Values estimated by a neural network:

[ML-HSE06+SOC] GaSb/AlAs1−xSbx (x = 0.625) on InAs(001) (remark: this method failed a lab check): VBM of the first layer relative to the second layer = 0.60 eV
[ML-r²SCAN+rVV10] non-crystalline HfO2–ZrO2–Al2O3 (48 mol% HfO2, 35.1 mol% ZrO2, 17 mol% Al2O3) (remark: a learned potential made the glass): density ρ = 6.75 g/cm^3
[ML-r2SCAN meta-GGA] Bi2MoO6 (space group Pbca, no. 61): valence-band hole effective mass = 3.21 m₀
[ML-r2SCAN meta-GGA] Co3MnS4 (111) (space group P-43m, no. 215): surface energy γ = 0.69 J m⁻²
[ML-DD-RSH-CAM] C12H10N2NiO4 (space group C2/c), V on H's site (remark: further charges may be stable): acceptor ionization energy (0/1-) = 4.47 eV
[ML-r²SCAN+D3] amorphous As13Sb13Te61Se13 (remark: a learned potential made the glass): energy of formation = 0.05 eV atom⁻¹
[ML-r²SCAN+rVV10 with HSE06 band edges] Al(111) on YAlO3(010) (orthorhombic perovskite structure): electron barrier height = 3.21 eV
[ML-r²SCAN and r²SCAN+rVV10] CsTaS3 (space group I-4, no. 82): optical dielectric constant = 4.83
[ML-r2SCAN meta-GGA] TlCdB5O10 (001) (space group Pm, no. 6): surface energy γ = 0.85 J m⁻²
[ML-r2SCAN meta-GGA] interface between ZrNi2Si2 and O-terminated diamond (110): interface energy E_int = -2.55 J m⁻²
[ML-r2SCAN meta-GGA] MgMoO4 (space group P2/c, no. 13), at 300 K: κL (isotopically pure) = 5.8 W/m-K
[ML-r²SCAN with HSE06 band edges] Mo2N on Ge(111) (remark: this method failed a lab check): electron barrier height = 0.65 eV
[ML-r²SCAN+rVV10 with HSE06 band edges] Rb3Sb (space group P63/mmc, no. 194), Sb-site Te (Te_Sb) (remark: further charges may be stable): trap level Et − Ev (1+/0) = 0.60 eV
[ML-r2SCAN meta-GGA] Ti5Fe4Ru (space group P4/m): incompressibility = 185 GPa
[ML-r²SCAN+rVV10 with HSE06 band edges] C (110) (Fd-3m) with a TiAl (101) (P4/mmm) overlayer, lattice match 2 (remark: this method failed a lab check): electron barrier height = 4.37 eV
[ML-r2SCAN meta-GGA] Ba4O3F2 (space group C2/m, no. 12): shear elastic modulus = 19.5 GPa